# Predictions of a model fitted to DFT (not simulated directly)

- PtVAg2 (P6_3/mmc): ML-DFT-HSE06 estimated E_gap 0.00 eV
- LaDyO2Cl2 (P4mm): ML-DFT-HSE06 (remark: 4f levels left out) estimated E_gap 6.02 eV
- ordered Al0.5In0.5HgO2 (F-43m): ML-DFT-HSE06 estimated E_gap 1.61 eV
- K2Li3GaO4 (P2_1/c): ML-DFT-HSE06 estimated E_gap 5.37 eV
- Rb3Ta5O14 (P-62m): ML-DFT-HSE06 estimated E_gap 4.27 eV
- Li2Mg5BePr2S10 (P1): ML-DFT-HSE06 (remark: 4f levels left out) estimated E_gap 2.89 eV
- La3CuSi2O9 (P-3c1): ML-DFT-HSE06 estimated E_gap 3.73 eV
- In4Mg7S3 (Pm): an ML model of an optimally tuned hybrid with spin-orbit coupling estimated E_gap 0.38 eV